Estimates from a network trained on simulations for materials that may not exist.

## Rh₄SbSc₃Te₃Zr (P-43m), Hᵢ defect
an ML model of the study of a defect (r2SCAN, against HSE06's band edges) results
remark: further charges may be stable
defect formation energy at mid-gap under the most favorable growth conditions: 1.8 eV

## non-crystalline Hf₃₆.₅Al₂.₃O₃₀.₆N₃₀.₆
ML-r2SCAN+rVV10 results
remark: a learned potential made the glass
Young's modulus (Y): 168 GPa